Estimated by a model fitted to DFT

When Be interstitial migration in zircon-type ZrSiO₄ (q = +2) is calculated with ML-predicted r2SCAN, the migration barrier is 0.35 eV.
We ran ML-estimated HSE06 on C on Al's site next to interstitial Cr in wurtzite AlN in P63mc and found that its association energy for Fermi energy at the conduction band edge (isolated defects minus complex) is 3.56 eV.